Approximate values from a learned model for possibly hypothetical materials (not simulated directly)

[ML-r2SCAN+rVV10] C18H16O6 (No. 143): longitudinal acoustic velocity = 3.73 km s⁻¹
[ML-r²SCAN] Ag4Ga5Ni (No. 123): longitudinal acoustic velocity = 3.81 km s⁻¹
[ML-r²SCAN] HfPd2Sn (No. 123): longitudinal acoustic velocity = 4.10 km s⁻¹
[ML-r²SCAN] C7RhS14Ta12Ti2 (No. 148): longitudinal acoustic velocity = 4.88 km s⁻¹
[ML-r²SCAN] VPd9In2 (P4/mmm): longitudinal acoustic velocity = 4.69 km s⁻¹
[ML-r²SCAN] Au11BaSb2ScSi3 (No. 69): longitudinal acoustic velocity = 3.29 km s⁻¹
[ML-r2SCAN+rVV10] Al2YSe4 (R-3m): longitudinal acoustic velocity = 3.48 km s⁻¹
[ML-r²SCAN] CuGe2NiY (No. 119): longitudinal acoustic velocity = 5.25 km s⁻¹
[ML-r²SCAN] Ge3Ir4Sr2Zn (No. 115): longitudinal acoustic velocity = 4.36 km s⁻¹
[ML-r²SCAN] Ti3Ir2Zn3 (P-62m): longitudinal acoustic velocity = 4.89 km s⁻¹
[ML-r²SCAN] Ge4La2Rh3Ti (No. 115): longitudinal acoustic velocity = 4.68 km s⁻¹
[ML-r2SCAN+rVV10] Pb2S5SbTi (No. 36): longitudinal acoustic velocity = 3.23 km s⁻¹
[ML-r²SCAN] La6NSi2 (No. 14): longitudinal acoustic velocity = 3.61 km s⁻¹
[ML-r²SCAN] La13Pt2 (No. 2): longitudinal acoustic velocity = 2.55 km s⁻¹
[ML-r²SCAN] Ca2FeSb2 (C2/m): longitudinal acoustic velocity = 4.11 km s⁻¹
[ML-r²SCAN] HoPdSi (No. 62): longitudinal acoustic velocity = 4.79 km s⁻¹
[ML-r²SCAN] Au2Fe5Pt (No. 139): longitudinal acoustic velocity = 4.28 km s⁻¹
[ML-r²SCAN] Sr2Pd3ZnGa4 (P-4m2): longitudinal acoustic velocity = 3.88 km s⁻¹
[ML-r²SCAN] Ba4Sr2Ga3IrAu (Immm): longitudinal acoustic velocity = 2.64 km s⁻¹
[ML-r2SCAN+rVV10] AgGdS4Sn (No. 74): longitudinal acoustic velocity = 4.31 km s⁻¹
[ML-r²SCAN] As5Ga (No. 65): longitudinal acoustic velocity = 3.95 km s⁻¹
[ML-r²SCAN] CuGe4NiPt4Sr2 (No. 156): longitudinal acoustic velocity = 3.78 km s⁻¹
[ML-r2SCAN+U] Mg3NiO4 (R-3m): longitudinal acoustic velocity = 8.89 km s⁻¹
[ML-r²SCAN] Ge2Ru2Sc (No. 139): longitudinal acoustic velocity = 5.36 km s⁻¹